Estimated by a model fitted to DFT

| Crystal | Symmetry | Case | Method | Remark | Result |
|---|---|---|---|---|---|
| alpha-quartz SiO2 | P3221 | I on O's site next to Na on Si's site | estimated HSE | shallow levels aren't counted | trap level Et − Ev (2+/+) 1.49 eV |
| ferroelectric orthorhombic HfO2 | - | C–Nb complex (C(O)–Nb(Hf)) | surrogate HSE | shallow levels aren't counted | trap level Et − Ev (5+/3+) 2.5 eV |
| diamond-cubic Ge | Fd-3m, cubic | Te–Cl complex (Te(Ge)–Cl(i)) | surrogate HSE | - | pairing energy (Te(Ge)[2+] + Cl(i)[0] → (Te(Ge)-Cl(i))[2+], energy cost of separating the pair) 0.08 eV |
| monoclinic ZrO2 | P21/c | Ba on Zr's site next to In on Zr's site | estimated HSE | - | pairing energy (Ba(Zr)[2-] + In(Zr)[-] → (Ba(Zr)-In(Zr))[3-], energy cost of separating the pair) -0.1 eV |
| alpha-Al2O3 | - | Al–F complex (Al(O)–F(O)) | ML-HSE | - | pairing energy (neutral defects, energy cost of separating the pair) 4.41 eV |
| wurtzite AlN | - | Li–Sn complex (Li(Al)–Sn(Al)) | ML-estimated HSE | - | pairing energy (Li(Al)[-] + Sn(Al)[+] → (Li(Al)-Sn(Al))[0], energy cost of separating the pair) 0.74 eV |
| zinc-blende SiC | - | As–P complex (As(Si)–P(Si)) | ML-estimated HSE | - | pairing energy (As(Si)[+] + P(Si)[+] → (As(Si)-P(Si))[2+], energy cost of separating the pair) -0.49 eV |
| Ga1 P1 | F-43m, cubic | Nb(i) diffusion, zinc-blende, 5+ charge state | ML-estimated HSE | - | migration barrier 2.54 eV |
| wurtzite GaN | P6_3mc, hexagonal | Cu–vacancy complex (Cu(Ga)–Va(N)) | ML-estimated HSE | - | pairing energy (EF = Ev + Eg/2, energy cost of separating the pair) 1.87 eV |
| cubic In2O3 | - | Si–Ti complex (Si(O)–Ti(In)) | estimated HSE | shallow levels aren't counted | trap level Et − Ev (7+/5+) 1.09 eV |
| beta-Ga2O3 | C2/m, monoclinic | Be–P complex (Be(Ga)–P(Ga)) | ML-HSE | shallow levels aren't counted | trap level Et − Ev (2+/+) 0.5 eV |
| rutile GeO2 | - | As–Ca complex (As(Ge)–Ca(Ge)) | estimated HSE | - | pairing energy (As(Ge)[+] + Ca(Ge)[-] → (As(Ge)-Ca(Ge))[0], energy cost of separating the pair) 0.86 eV |
| Te1 Zn1 | F-43m, cubic | W(i) diffusion, zinc-blende, 2+ charge state | surrogate r²SCAN | - | migration barrier 1.22 eV |
| rhombohedral LaAlO3 | R-3c | In on La's site next to Si on La's site | surrogate HSE | - | pairing energy (neutral defects, energy cost of separating the pair) 0.17 eV |
| Hf1 O4 Zr1 | Pc, monoclinic | W–Li complex (W(Zr)–Li(i)), modeled as an ordered alloy | ML-predicted HSE | shallow levels aren't counted | trap level Et − Ev (3+/2+) 3.07 eV |
| tetragonal SrTiO3 | I4/mcm | Si on O's site next to Sn on Ti's site | estimated HSE | - | pairing energy (Si(O)[0] + Sn(Ti)[0] → (Si(O)-Sn(Ti))[0], energy cost of separating the pair) 0.13 eV |
| ceria (CeO2) | Fm-3m | As on O's site next to interstitial H | surrogate HSE | shallow levels aren't counted | trap depth Ec − Et (6+/4+) 2.17 eV |
| C | Fd-3m, cubic | Mg–K complex (Mg(C)–K(i)) | ML-predicted HSE | shallow levels aren't counted | trap level Et − Ev (0/-) 2.42 eV |
| Mg1 O1 | Fm-3m, cubic | Cr(i) diffusion, rock-salt, neutral charge state | ML-estimated HSE | - | migration barrier 0.74 eV |
| diamond cubic Si | Fd-3m, cubic | Ag–Cr complex (Ag(Si)–Cr(i)) | estimated HSE | - | pairing energy (p-type limit, EF = Ev, energy cost of separating the pair) 0.87 eV |
| 2H-MoS2 | P6_3/mmc, hexagonal | vacancy–Fe complex (Va(Mo)–Fe(i)) | ML-predicted HSE | shallow levels aren't counted | trap level Et − Ev (+/0) 0.14 eV |
| Ge1 Si1 | F-43m, cubic | Y(i) diffusion, ordered zinc-blende, 1+ charge state | ML-estimated r²SCAN | - | migration barrier 1.78 eV |
| beta-Si3N4 | P63/m | Al on Si's site next to Ca on Si's site | ML-HSE | - | pairing energy (Al(Si)[-] + Ca(Si)[0] → (Al(Si)-Ca(Si))[-], energy cost of separating the pair) 0.37 eV |